a-Al₂O₃–Sc₃Nb interface by ML-r2SCAN meta-GGA (remark: a learned potential made the glass; this method failed a lab check) → effective work function 3.44 eV
ZnTe(110) on NaO(10-10) by ML-r²SCAN+rVV10 with HSE06 band edges → valence offset (film less substrate) 1.29 eV
PtZn₅ (Cmmm) by ML-r2SCAN meta-GGA → plasma frequency 7.77 eV
amorphous Si76Ta17Ti7 oxynitride with 20% N by an ML model of a learned potential → density 3.37 g/cm³
Cs₄Pa₄FeCo₃O₂₀ (Imm2) by ML-r²SCAN+U → mean electron effective mass 6.2 m_e
SnGa(111) (F-43m) by ML-r²SCAN+rVV10 → surface energy 0.67 J/m2
Sc12Re3Tc (Cmmm) by ML-r2SCAN meta-GGA → bulk modulus 83 GPa
La3Rh5SnO14 (P21/c) by ML-HSE06 hybrid DFT → electronic permittivity 6.14
anti-Ruddlesden–Popper Ca₄Bi₂O, substitutional tin on the bismuth site (Sn(Bi)) by ML-r²SCAN+rVV10 with HSE06 band edges (remark: further charges may be stable) → transition level above valence band (0/-1) 0.08 eV
LaY₇O₁₂ (C2/c), substitutional nickel on the yttrium site (Ni(Y)) by ML-r²SCAN with HSE06 band edges (remark: further charges may be stable) → transition level above valence band (+1/0) 1.19 eV
Rb₂Ag₃GaO₄ (Ibam) by ML-HSE06 hybrid DFT → predicted band gap 2.50 eV
C₁₅H₁₃Br₂PS₂ (P-1) by ML-r²SCAN+rVV10 → predicted band gap 2.76 eV